Estimated by a model fitted to DFT

Calculations on the (C_i + Zn_Si) complex in 4H-silicon carbide with ML-HSE yield a binding energy (positive if they attract) (Zn_Si(-2) + C_i(0) → Zn_Si–C_i(-2)) of 0.84 eV.